Within ML-r2SCAN shifted to the HSE06 gap, Cd2 O5 U1 (P21/c, no. 14) is found to have a linear absorption coefficient (direct transitions, 589 nm) of 0.0 per μm. K1 P1 Sr1 (P4/nmm, no. 129) was studied in ML-r2SCAN+rVV10 shifted to the HSE06 gap, where its linear absorption coefficient (direct transitions, 589 nm) equals 0.1 per μm. Ta3SeI7 (P3m1) was studied in ML-r2SCAN+rVV10 shifted to the HSE06 gap, where its linear absorption coefficient (direct transitions, 589 nm) equals 9.9 per μm. Within ML-r2SCAN+rVV10 shifted to the HSE06 gap, Ag3 Bi4 Sm3 (I-43d, no. 220) is found to have a linear absorption coefficient (direct transitions, 589 nm) of 70.7 per μm. Br4 Ca1 Cs1 Rb1 (I4mm, no. 107) was studied in ML-r2SCAN+rVV10 shifted to the HSE06 gap, where its linear absorption coefficient (direct transitions, 589 nm) equals 0.0 per μm. Rb4CeTh7Np2Br4 (Pm) was studied in ML-r2SCAN+rVV10 shifted to the HSE06 gap, where its linear absorption coefficient (direct transitions, 589 nm) equals 32.8 per μm. Au1 Ca1 O6 S2 (C2/c, no. 15) was studied in ML-r2SCAN shifted to the HSE06 gap, where its linear absorption coefficient (direct transitions, 589 nm) equals 0.0 per μm. C19H12N2O2S (P-1) was studied in ML-r2SCAN+rVV10 shifted to the HSE06 gap, where its linear absorption coefficient (direct transitions, 589 nm) equals 0.0 per μm. Within ML-r2SCAN shifted to the HSE06 gap, Ca2 O6 Rb2 W1 (C2/m, no. 12) is found to have a linear absorption coefficient (direct transitions, 589 nm) of 0.0 per μm. Within ML-r2SCAN+rVV10 shifted to the HSE06 gap, As6 Ba6 Ca4 Mn5 N4 (Ibam, no. 72) is found to have a linear absorption coefficient (direct transitions, 589 nm) of 13.3 per μm. Within ML-r2SCAN shifted to the HSE06 gap, F6 Na1 Nb2 O5 Ta1 (C2/c, no. 15) is found to have a linear absorption coefficient (direct transitions, 589 nm) of 0.0 per μm. CuMgCoO3 (Cm) was studied in ML-r2SCAN+U shifted to the HSE06 gap, where its linear absorption coefficient (direct transitions, 589 nm) equals 0.0 per μm. Within ML-r2SCAN+rVV10 shifted to the HSE06 gap, BrF5 (Cmc21) is found to have a linear absorption coefficient (direct transitions, 589 nm) of 0.0 per μm. Co1 F3 Ga1 O5 Se2 (P-1, no. 2) was studied in ML-r2SCAN+U+rVV10 shifted to the HSE06 gap, where its linear absorption coefficient (direct transitions, 589 nm) equals 0.0 per μm. As1 Cd1 Lu1 Se1 (P3m1, no. 156) was studied in ML-r2SCAN+rVV10 shifted to the HSE06 gap, where its linear absorption coefficient (direct transitions, 589 nm) equals 1.2 per μm. C20H12F6O4 (P-1, no. 2) was studied in ML-r2SCAN+rVV10 shifted to the HSE06 gap, where its linear absorption coefficient (direct transitions, 589 nm) equals 0.0 per μm. Br8 Ru4 S9 (C2, no. 5) was studied in ML-r2SCAN+rVV10 shifted to the HSE06 gap, where its linear absorption coefficient (direct transitions, 589 nm) equals 0.9 per μm. Within ML-r2SCAN+U+rVV10 shifted to the HSE06 gap, F4 Rb2 V1 (I4/mmm, no. 139) is found to have a linear absorption coefficient (direct transitions, 589 nm) of 0.0 per μm. Within ML-r2SCAN shifted to the HSE06 gap, Cu6 Ge1 Mo1 Se8 (F-43m, no. 216) is found to have a linear absorption coefficient (direct transitions, 589 nm) of 19.5 per μm. At1 Cl4 K1 (I4/mcm, no. 140) was studied in ML-r2SCAN+rVV10 shifted to the HSE06 gap, where its linear absorption coefficient (direct transitions, 589 nm) equals 0.0 per μm. K2 S6 Sc2 Sn1 (C2/m, no. 12) was studied in ML-r2SCAN+rVV10 shifted to the HSE06 gap, where its linear absorption coefficient (direct transitions, 589 nm) equals 0.0 per μm. C9H14N2O2Ra2 (P-1, no. 2) was studied in ML-r2SCAN+rVV10 shifted to the HSE06 gap, where its linear absorption coefficient (direct transitions, 589 nm) equals 0.0 per μm. In6 Se12 Sr4 Te9 (R32, no. 155) was studied in ML-r2SCAN+rVV10 shifted to the HSE06 gap, where its linear absorption coefficient (direct transitions, 589 nm) equals 2.5 per μm. Ba2 H4 Pt1 (I4/mmm, no. 139) was studied in ML-r2SCAN+rVV10 shifted to the HSE06 gap, where its linear absorption coefficient (direct transitions, 589 nm) equals 2.0 per μm. Within ML-r2SCAN+rVV10 shifted to the HSE06 gap, C14H24Br3GaN4 (P-1, no. 2) is found to have a linear absorption coefficient (direct transitions, 589 nm) of 0.0 per μm. Within ML-r2SCAN+rVV10 shifted to the HSE06 gap, Al1 Cu1 Mg2 Se4 (Cm, no. 8) is found to have a linear absorption coefficient (direct transitions, 589 nm) of 0.9 per μm. Ga1 K1 O3 (Pnma, no. 62) was studied in ML-r2SCAN shifted to the HSE06 gap, where its linear absorption coefficient (direct transitions, 589 nm) equals 0.0 per μm. C20H26N4SrO8 (P-1, no. 2) was studied in ML-r2SCAN+rVV10 shifted to the HSE06 gap, where its linear absorption coefficient (direct transitions, 589 nm) equals 0.0 per μm. Within ML-r2SCAN shifted to the HSE06 gap, Ag1 Fr1 H3 K1 (P21/m, no. 11) is found to have a linear absorption coefficient (direct transitions, 589 nm) of 0.0 per μm. Cs3 Pb2 S6 U1 (C2/m, no. 12) was studied in ML-r2SCAN shifted to the HSE06 gap with spin–orbit coupling, where its linear absorption coefficient (direct transitions, 589 nm) equals 0.1 per μm. K2 Li1 Sb2 Tm1 (Ibam, no. 72) was studied in ML-r2SCAN+rVV10 shifted to the HSE06 gap, where its linear absorption coefficient (direct transitions, 589 nm) equals 0.7 per μm. Within ML-r2SCAN shifted to the HSE06 gap with spin–orbit coupling, AlBi(AsO4)2 (I-4m2) is found to have a linear absorption coefficient (direct transitions, 589 nm) of 0.0 per μm.